Crystal & Symmetry & System & Theory & Electron effective mass [m_e] \\
\hline
C9H10Cl2N2 & P-1, triclinic & - & ML-r2SCAN+rVV10 & 5.3 \\
VFe(BF4)2 & P-3m1 & - & ML-r2SCAN+U & 7.1 \\
C13H17BCl2N2 & Cc, monoclinic & - & ML-r2SCAN+rVV10 & 6.6 \\
ordered Cs1.5Rb1.5InAs2 & Imm2, orthorhombic & - & ML-r2SCAN+rVV10 & 0.199 \\
ordered W0.5Mo0.5TeSe & P-3m1, trigonal & carriers: electrons & ML-HSE06 with spin-orbit coupling where it matters, over all directions & 0.52 \\
BeZrSiO5 & P21/c & - & ML-DFT-r2SCAN & 2.58 \\
PtSi3Sn2 & P1 & - & ML-DFT-r2SCAN & 0.239 \\
La2PrScO6 & P21/c, monoclinic & - & ML-DFT-r2SCAN & 1.98 \\
B5H12ClGaO & P21/c, monoclinic & - & ML-r2SCAN+rVV10 & 2.47 \\
C20H34N4O8 & P-1, triclinic & - & ML-DFT-r2SCAN & 8.9 \\
ZnH4As2O8 & Fdd2, orthorhombic & - & ML-DFT-r2SCAN & 0.48 \\
CsRbPbSn & C2/c, monoclinic & - & ML-r2SCAN+rVV10 & 0.51 \\
SbBrCl6 & P-1 & - & ML-r2SCAN+rVV10 & 1.68 \\
C16H13NO & P-1, triclinic & - & ML-r2SCAN+rVV10 & 5.8 \\
Sr6N3HCl2 & P-3m1, trigonal & - & ML-r2SCAN+rVV10 & 0.80 \\
NaSr2Mg2P2H3 & R-3m & - & ML-DFT-r2SCAN & 0.60 \\